Surrogate-model predictions

According to ML-predicted r2SCAN+rVV10, AcH2(110) [Fm-3m] deposited on Al2O3(0001) [R-3c] (remark: this method failed a lab check: work of separation) has an ideal work of separation of 1.9 J/m2. According to ML-predicted r2SCAN+rVV10, Nb2AlC(10-10) [P63/mmc] deposited on MgPd(110) [Pm-3m] has an ideal work of separation of 2 J/m2. According to ML-predicted r2SCAN+rVV10, SrSn(010) [Cmcm] deposited on GeF2(101) [P212121] (remark: this method failed a lab check: work of separation) has an ideal work of separation of 0.9 J/m2. According to ML-predicted r2SCAN+rVV10, Pm-3n V3Sn(100) on Fm-3m Al(100) has an ideal work of separation of 2.8 J/m2. According to ML-predicted r2SCAN+rVV10, TiIr3(100) [Pm-3m] deposited on ScB12(110) [Fm-3m] has an ideal work of separation of 4.9 J/m2. At the ML-predicted r2SCAN+rVV10 level, WN(10-10) [P-6m2] deposited on RbErS2(0001) [R-3m] (remark: this method failed a lab check: work of separation) shows an ideal work of separation of 0.4 J/m2. According to ML-predicted r2SCAN+rVV10, ScSe(100) [Fm-3m] deposited on PbSe(111) [Fm-3m] (remark: this method failed a lab check: work of separation) has an ideal work of separation of 0.4 J/m2. According to ML-predicted r2SCAN+rVV10, ScGe(111) [Cmcm] deposited on Ni(111) [Fm-3m] has an ideal work of separation of 3.3 J/m2. At the ML-predicted r2SCAN+rVV10 level, P63mc GaN(10-10) on Pnma LaAsTe(101) shows an ideal work of separation of 0.7 J/m2. According to ML-predicted r2SCAN+rVV10, Pm-3m TiRu(100) on Pm-3m ScAl3(111) has an ideal work of separation of 4.3 J/m2. At the ML-predicted r2SCAN+rVV10 level, CuAl2(110) [I4/mcm] deposited on MoO2(010) [P21/c] shows an ideal work of separation of 2.3 J/m2. According to ML-predicted r2SCAN+rVV10, La2BiO2(101) [I4/mmm] deposited on Ru5Si3(110) [Pbam] has an ideal work of separation of 2.3 J/m2.